Surrogate-model predictions

ML-estimated r2SCAN+rVV10 gives the tungsten disilicide (001)/silver bromide (110) interface (remark: this method failed a lab check: work of separation) a work of separation W_sep of 1.18 J/m2.
ML-estimated r2SCAN+rVV10 predicts that the PdCoO2(0001)/SrCu2O2(100) interface (remark: this method failed a lab check: work of separation) has a work of separation W_sep of 2.14 J/m2.